Output of a DFT surrogate for possibly hypothetical materials:

Task: estimate the ML-HSE result for Sr4GaTaO8 (Cmmm, #65).
Answer: optical dielectric constant 3.7

Task: estimate the ML-r²SCAN result for CsLuW2O8 (I-4, #82).
Answer: ε_elec from r2SCAN 3.7

Task: estimate the ML-r²SCAN result for Cs2ZnTiS4 (Fddd).
Answer: ε_elec from r2SCAN 3.8

Task: estimate the ML-HSEsol result for N2Mo2O11 (P-1, #2).
Answer: optical dielectric constant 3.3

Task: estimate the ML-HSE result for PdZrF6 (P-31c, #163).
Answer: optical dielectric constant 2.4

Task: estimate the ML-r²SCAN+U and HSE06 result for SnMn2SiO4 (Cm, #8).
Answer: optical dielectric constant 4.8

Task: estimate the ML-r²SCAN result for Ga2Pt2O7 (Pc, #7).
Answer: ε_elec from r2SCAN 6.9

Q: What does ML-HSE give for BaSnSb8O12F6 (P2/m, #10)?
A: The optical dielectric constant is 3.5.

Task: estimate the ML-r²SCAN result for LiY3InSi2N7 (P-1, #2).
Answer: optical dielectric constant 5.8

Q: What does ML-r²SCAN give for Ca3SmRhO6 (R-3c)?
A: The optical dielectric constant is 4.6.

Task: estimate the ML-r²SCAN result for BaCu2SiSeS3 (P1, #1).
Answer: optical dielectric constant 5.8

Task: estimate the ML-HSE result for Rb4ZnBi2 (R-3m, #166).
Answer: optical dielectric constant 5.3

Q: What does ML-r²SCAN give for CsZnH3 (P212121)?
A: The ε_elec from r2SCAN is 2.9.

Task: estimate the ML-r²SCAN result for Ca3MgTeW3O16 (P-1, #2).
Answer: ε_elec from r2SCAN 3.7

Task: estimate the ML-HSE result for FeGeWO6 (P4_2nm, #102).
Answer: optical dielectric constant 5.3

Q: What does ML-HSE give for MgSbAlS4 (I-4, #82)?
A: The optical dielectric constant is 5.6.

Q: What does ML-r²SCAN and HSE06 give for Y2AgNiO5 (Pna2_1, #33)?
A: The optical dielectric constant is 5.5.

Q: What does ML-r²SCAN give for B2GeSiAs4 (Ima2)?
A: The ε_elec from r2SCAN is 12.

Q: What does ML-r²SCAN give for TlBiS2 (P6_3/mmc, #194)?
A: The optical dielectric constant is 12.

Q: What does ML-r²SCAN and r²SCAN+rVV10 give for Sr2LaInSe5 (Cmc21)?
A: The optical dielectric constant is 6.3.

Task: estimate the ML-r²SCANh result for RbB18N18(N3) (Pm, #6).
Answer: optical dielectric constant 3.4

Task: estimate the ML-r²SCAN result for Sr2Li10Mg3Te10 (P-3m1, #164).
Answer: ε_elec from r2SCAN 5.0

Task: estimate the ML-HSE result for BaMgGa2PN5 (P-1).
Answer: optical dielectric constant 4.8

Q: What does ML-HSE give for Rb4PbTiO6 (P4_322, #95)?
A: The optical dielectric constant is 3.3.